Estimates from a network trained on simulations for materials that may not exist

ML-r2SCAN predicts that the (201) face of InPd [P213] has a work function Φ of 4.4 eV.
ML-r2SCAN predicts that the (11-20) face of Ir3Ni2Sr [P6/mmm] has a work function Φ of 4.0 eV.